A machine-learned model estimated all of the following values to approximate the stated functional; they are not calculations or measurements. Some random noise has been added.

The ML-predicted r2SCAN value of the interfacial work of separation for Ag(111) in contact with rutile-type GeO2(101) across an interface containing H at a coverage of 1/4 ML (remark: not checked against measurements) is 0.36 J/m².
System: a layer of Ir(001) on a substrate of ruthenium diboride-type RuB2(110) with F at 0.58 monolayer coverage sandwiched between them (remark: not checked against measurements); functional: ML-predicted r2SCAN; work of separation after relaxation: 0.1 J/m².
With ML-predicted r2SCAN, the relaxed work of separation (cost per unit area of detaching the film, with the impurity on the more favourable face) for Be(0001) on Mo-ended rhombohedral MoB2-type MoB2(0001) with an amount of H equivalent to 1/2 ML where the two meet (remark: not checked against measurements) is 1.9 J/m2.
For Bi at a site normally held by Si at an interface site in the IrSi (MnP type)/SiGe(001) stack (remark: an idealized interface), the solute segregation energy (energy with the dopant at its preferred interface site less that with it in the semiconductor) expected from ML-predicted r2SCAN is -0.36 eV.
Entry for the Te_Si substitutional defect sitting between the In film and the SiGe(001) surface (remark: an idealized interface): ML-predicted r2SCAN interface segregation energy (lowest-energy interface site minus semiconductor bulk site) = about -1.0 eV.
With ML-predicted r2SCAN, the interfacial segregation energy (energy at the preferred interface site, taking the semiconductor interior as zero) for one Hf atom in an interstitial position at the interface that SiGe(110) forms with Ta (remark: an idealized interface) is about -3.2 eV.
For germanium containing the Se_Ge substitutional defect and one Ru atom in an interstitial position as nearest neighbours, the ML-predicted HSE06 neutral-state binding energy is 1.20 eV.
In the case of GeO2 (P42/mnm) with the Ni_i defect sitting right next to substitutional F on the O site, the binding energy (drop in energy from two distant neutral defects to one neutral pair) from ML-predicted HSE06 is -0.3 eV.
Result for substitutional P on the C site as a nearest neighbour of a single Nb atom replacing C in diamond, ML-predicted HSE06 level, pair dissociation energy (energy needed to split the neutral pair into isolated neutral defects): about 0.5 eV.
The segregation energy (dopant energy at the best interface site minus that inside the semiconductor) that ML-predicted r2SCAN assigns to the W (bcc)/Ge(111) interface with a single H interstitial (remark: an idealized interface) is -1.0 eV.
Next is Pt on the W sublattice and the V_Se defect side by side in bulk 2H-WSe2, where ML-predicted HSE06 puts the binding energy (cost of moving the two defects far apart, all species neutral) at 1.8 eV.
In the case of the Bi-on-Si substitution at the Si(001) face beneath a layer of amorphous Tb2O3 (remark: an idealized interface; a learned potential made the glass), the dopant segregation energy (best interface site relative to the semiconductor interior, negative if the interface is preferred) from ML-predicted r2SCAN is -1.0 eV.
System: the F_i defect at the interface of Ge(110) with an overlayer of Ti5Si3 (remark: an idealized interface); functional: ML-predicted r2SCAN; bulk-to-interface transfer energy (dopant energy at the best interface site minus that in the semiconductor): -1.6 eV.
Density functional theory with ML-predicted r2SCAN puts the energy of segregation (dopant at the optimal interface site minus dopant in the semiconductor) for substitutional In on the Si site at the boundary between Si(110) and a film of V3Pd (remark: an idealized interface) at about -1.7 eV.
Turning to the nearest-neighbour pair of Co occupying one Si site and one Li atom in place of a host Si atom in SiGe, ordered as zinc blende (the real alloy is random) (remark: all defects neutral), the ML-predicted HSE06 pair binding energy amounts to 0.72 eV.
Question: For the K (bcc)/Si(111) heterointerface hosting In on a host lattice site (remark: an idealized interface), what is the segregation energy (dopant energy at the best interface site minus that inside the semiconductor) in ML-predicted r2SCAN? Answer: about -1.4 eV.
